Provenance: each value below was estimated by a machine-learned model emulating the named method, and none was calculated or measured. Some random noise has been added.

For the interface segregation energy (referenced to the dopant inside the semiconductor, negative if the best interface site attracts it) of P on a host lattice site in the interfacial region of TaB/Si(110) (remark: an idealized interface), ML-estimated r2SCAN meta-GGA yields -1.2 eV.
Q: What is the ML-estimated r2SCAN meta-GGA best-site segregation energy for S at a site normally held by Si at the boundary between Si(111) and a film of Er (remark: an idealized interface)? A: about -2.6 eV.
With exchange and correlation described by ML-estimated r2SCAN meta-GGA, the best-site segregation energy for ErSi (CrB type) on Si(110) with a single Ti interstitial at the interface (remark: an idealized interface) is -1.5 eV.
Question: For PtGa₂ (fluorite type) on Ge(111) with Pd at an interstitial site at the interface (remark: an idealized interface), what is the interface segregation energy in ML-estimated r2SCAN meta-GGA? Answer: -2.1 eV.
Evaluating the bulk-to-interface transfer energy (dopant energy at the best interface site minus that in the semiconductor) for a single Cr interstitial at the interface of ScSn₂ on Si(110) (remark: an idealized interface) with ML-estimated r2SCAN meta-GGA gives about -1.39 eV.
If you need the segregation energy (dopant energy at the best interface site minus that inside the semiconductor) for the Nb₃Ge/Si(001) heterointerface hosting a single C interstitial (remark: an idealized interface), ML-estimated r2SCAN meta-GGA gives about -2.8 eV.
The short answer is that the ML-estimated r2SCAN meta-GGA interface segregation energy (lowest-energy interface site minus semiconductor bulk site) for O at an interstitial site where In meets Si(110) (remark: an idealized interface) is about -0.3 eV.
The ML-estimated r2SCAN meta-GGA bulk-to-interface segregation energy for an interface between PdSn and Si(111) containing the P-on-Si substitution (remark: an idealized interface) is -0.9 eV.
Modelling a substitutional Bi atom at the boundary between Si(001) and a film of Zr₂Cu (remark: an idealized interface) with ML-estimated r2SCAN meta-GGA, one finds that the dopant segregation energy (best interface site relative to the semiconductor interior, negative if the interface is preferred) is about -1.3 eV.
